Surrogate-model predictions

K3As(0001)/MgB7(001) by ML-r²SCAN+rVV10 => work of interfacial separation 1.2 J/m^2
HoAs(100)/ZnAl2O4(100) by ML-r²SCAN+rVV10 (remark: this method failed a lab check: work of separation) => work of interfacial separation 1.9 J/m^2
Fm-3m Al(100) on Cmcm NiB(010) by ML-r²SCAN+rVV10 => work of interfacial separation 2.6 J/m^2
Nb3Al2C(110)/Zr5Ge3(10-10) by ML-r²SCAN+rVV10 => work of interfacial separation 3.7 J/m^2
PdTe2(0001)/RbHoS2(0001) by ML-r²SCAN+rVV10 (remark: this method failed a lab check: work of separation) => work of interfacial separation 0.3 J/m^2
BaS(100)/SrIn2O4(001) by ML-r²SCAN+rVV10 => work of interfacial separation 0.9 J/m^2
Mg(0001) in contact with WB(110) by ML-r²SCAN+rVV10 (remark: this method has passed no lab check, and failed one on pairs that react) => work of separation (WoS) 2.5 J/m^2
La(001) in contact with polar orthorhombic hafnia-type HfO2(110) by ML-r²SCAN+rVV10 (remark: this method failed a lab check: a work of adhesion's change between two substrates) => work of separation (WoS) 1.9 J/m^2
FePt(100)/NiSi2(110) by ML-r²SCAN+rVV10 => work of interfacial separation 3.9 J/m^2
hexagonal GaN(11-20)/CaSb2O6(10-12) by ML-r²SCAN+rVV10 => work of interfacial separation 1.8 J/m^2
Co2B(110)/tetragonal MoO2(001) by ML-r²SCAN+rVV10 => work of interfacial separation 2.9 J/m^2
P-3m1 SiTe2(0001) on R-3m KSmS2(10-14) by ML-r²SCAN+rVV10 (remark: this method failed a lab check: work of separation) => work of interfacial separation 0.3 J/m^2
Ta2Si(101)/TiRe(111) by ML-r²SCAN+rVV10 => work of interfacial separation 5.5 J/m^2
CuAu(101) in contact with corundum-type Ga2O3(11−20) by ML-r²SCAN+rVV10 (remark: this method failed a lab check: a work of adhesion's change between two substrates) => work of separation (WoS) 1.3 J/m^2
P63/mmc Er(0001) on Pm-3m TiRu(111) by ML-r²SCAN+rVV10 => work of interfacial separation 4 J/m^2
NiSi2(110)/Nb3B2(100) by ML-r²SCAN+rVV10 => work of interfacial separation 3.6 J/m^2
Pm-3m HoHg(100) on Im-3m Cr(100) by ML-r²SCAN+rVV10 => work of interfacial separation 2.6 J/m^2
Ru(10-11)/monoclinic HfZrO4(001) [ferroelectric hafnia (100)] by ML-r²SCAN+rVV10 (remark: this method failed a lab check: work of separation) => work of interfacial separation 1.8 J/m^2
Ti5Si4(100)/AgScSe2(10-10) by ML-r²SCAN+rVV10 (remark: this method failed a lab check: work of separation) => work of interfacial separation 2.2 J/m^2
NbAu2(11-20)/Mo2GaC(0001) by ML-r²SCAN+rVV10 => work of interfacial separation 4.9 J/m^2
Ba3SnO(100)/SrMg(100) by ML-r²SCAN+rVV10 => work of interfacial separation 1.2 J/m^2
Al(111)/Zr2N2S(0001) by ML-r²SCAN+rVV10 (remark: this method failed a lab check: work of separation) => work of interfacial separation 1.3 J/m^2
La2Zr2O7(110)/Sr3BiN(110) by ML-r²SCAN+rVV10 => work of interfacial separation 0.8 J/m^2
Nb2GaC(0001)/Au(111) by ML-r²SCAN+rVV10 => work of interfacial separation 4.1 J/m^2
Ti2AlN(0001)/AlSb(111)B by ML-r²SCAN+rVV10 (remark: this method failed a lab check: work of separation) => work of interfacial separation 3.3 J/m^2
body-centered cubic W(100)/CuSe2(010) by ML-r²SCAN+rVV10 => work of interfacial separation 3.7 J/m^2
Ir(111)/NbSi2(10-11) by ML-r²SCAN+rVV10 => work of interfacial separation 4.8 J/m^2
Fe(100)/LaSeF(10-10) by ML-r²SCAN+rVV10 (remark: this method failed a lab check: work of separation) => work of interfacial separation 0.4 J/m^2
ScPd3(100)/HfN(100) by ML-r²SCAN+rVV10 => work of interfacial separation 3.1 J/m^2
HoMg(110)/HfTe3(001) by ML-r²SCAN+rVV10 => work of interfacial separation 1.7 J/m^2
hexagonal C(0001)/Na(111) by ML-r²SCAN+rVV10 => work of interfacial separation 0.6 J/m^2
tetragonal YSi2(001)/CaS(100) by ML-r²SCAN+rVV10 (remark: this method failed a lab check: work of separation) => work of interfacial separation 0.7 J/m^2